# ML estimates for known or invented materials (not first-principles results)

We ran ML-r²SCAN+rVV10 on the Na(110)/ZrN(110) interface and found that its equilibrium interface separation d$_{eq}$ is 2.2 Å.
When Mo(110) on LaGaO3(120) (orthorhombic perovskite structure) is calculated with ML-r²SCAN+rVV10, the equilibrium interface separation d$_{eq}$ is 1.4 Å.
When the Nb(110)/B$_2$O$_3$(01$\bar{1}$1) interface is calculated with ML-r²SCAN+rVV10, the equilibrium interface separation d$_{eq}$ is 1.9 Å.
We ran ML-r²SCAN+rVV10 on the AgMg(110)/Li$_3$PO$_4$(110) interface and found that its equilibrium interface separation d$_{eq}$ is 2.3 Å.
When the Os(0001)/PbF$_2$(111) interface is calculated with ML-r²SCAN+rVV10, the equilibrium interface separation d$_{eq}$ is 2.1 Å.
When the Na(110)/LiNbO$_3$(11$\bar{2}$0) interface is calculated with ML-r²SCAN+rVV10, the equilibrium interface separation d$_{eq}$ is 1.3 Å.
We ran ML-r²SCAN+rVV10 on the Ir(111)/Ta$_2$O$_5$(110) interface and found that its equilibrium interface separation d$_{eq}$ is 2.1 Å.
When the Re(0001)/SrO-ended SrTiO$_3$(001) interface is calculated with ML-r²SCAN+rVV10, the equilibrium interface separation d$_{eq}$ is 2.5 Å.